Neural-network predictions (not simulated directly)

ML-r²SCAN+rVV10 run on non-crystalline (Al2O3)0.521(Y2O3)0.188(HfO2)0.291 (remark: a learned potential made the glass) finished: Young's modulus E = 138 GPa
ML-r²SCAN run on HKNa2O2 (I4mm) finished: effective mass of a hole (m*h) = 5.2 m_0
ML-r²SCAN+rVV10 run on Bi(0001) on ThO2(110) (fluorite structure) (remark: this method failed a lab check) finished: work of separation = 0.39 J m⁻²
ML-r²SCAN+rVV10 with HSE06 band edges run on monolayer h-BN on MoSi2(110) (remark: this method failed a lab check) finished: electron Schottky barrier = 2.61 eV
ML-r²SCAN with HSE06's shift run on non-crystalline In34Si44Se22 (remark: a learned potential made the glass; this method failed a lab check) finished: estimated optical gap E_opt from Tauc extrapolation = 0.76 eV
ML-r²SCAN run on Fe5Mg4Ta (P4/mmm) finished: plasma energy ħω_p = 3.09 eV
ML-HSE run on CaNb2O6 (Pbcn), O self-interstitial (remark: further charges may be stable) finished: (+/0) thermodynamic transition level above the valence band edge = 1.41 eV
ML-r²SCAN+rVV10 run on BaFI (P4/nmm), at 300 K finished: isotopically pure κph = 2.21 W/m·K
ML-r²SCAN run on Bi3In3Zr2 (Pmmm) finished: modulus of rigidity (G) = 18.0 GPa
ML-r²SCAN run on Ba2Ti2Zn(101) (Immm) finished: E_vac − EF = 2.31 eV
ML-r²SCAN+rVV10 run on glassy Si₀.₄₉B₀.₄₆P₀.₀₅O₁.₇₉₅ (remark: a learned potential made the glass) finished: Young's modulus E = 41.4 GPa
ML-DD-RSH-CAM run on Rb2Te3 (Pnma), Te-site F (remark: further charges may be stable) finished: (+/0) thermodynamic transition level above the valence band edge = 0.54 eV
ML-HSE run on Te3Zn8 (R-3m) finished: estimated electronic band gap = 0.00 eV
ML-r²SCAN run on NaZr2N3 (Cmc21) finished: electronic contribution to the dielectric constant from r2SCAN = 6.14
ML-HSE run on C2In4OS (I-4), In-site Ho (remark: further charges may be stable; 4f levels left out) finished: (+/0) thermodynamic transition level above the valence band edge = 0.35 eV
an ML model of a dielectric-dependent hybrid with spin–orbit coupling run on Bi0.5Y0.5InO3/Ba0.5Sr0.5Hf0.25Ti0.75O3 interface, (001) orientation, at the in-plane lattice constant of SrZrO3 (remark: this method failed a lab check) finished: electron barrier from Y0.5Bi0.5InO3 into Ba0.5Sr0.5Hf0.25Ti0.75O3 = -1.26 eV